Approximate values from a learned model for known or invented materials (not first-principles results).

When As7Ba2Cs4Ni3Zn2 (P-4m2) is calculated with ML-r2SCAN+rVV10, the Young's modulus is 44.3 GPa.

When Al2O6W (Pbcn) is calculated with ML-r2SCAN, the Young's modulus is 330 GPa.

When La2InAgOs (P-3m1) is calculated with ML-r2SCAN+rVV10, the Young's modulus is 58 GPa.

We ran ML-r2SCAN on C12H12O7 (P-1) and found that its Young's modulus is 16.7 GPa.

We ran ML-r2SCAN on Be2In2Se10Ta4Te (Cm) and found that its Young's modulus is 55 GPa.

We ran ML-r2SCAN on Zr2Mn (P63/mmc) and found that its Young's modulus is 106 GPa.

When NiO2Pd (Pmmm) is calculated with ML-r2SCAN+U, the Young's modulus is 109 GPa.

We ran ML-r2SCAN on Zr3Ge5Pb2Se6S8 (F-43m) and found that its Young's modulus is 49.4 GPa.

When Ag7Pd10RuPt13 (P-31m) is calculated with ML-r2SCAN, the Young's modulus is 170 GPa.

We ran ML-r2SCAN on Cu4MgO3 (Pmm2) and found that its Young's modulus is 65 GPa.

When Bi4CrErNb3Os2 (C2) is calculated with ML-r2SCAN, the Young's modulus is 132 GPa.

When MgZrRhIn (F-43m) is calculated with ML-r2SCAN, the Young's modulus is 125 GPa.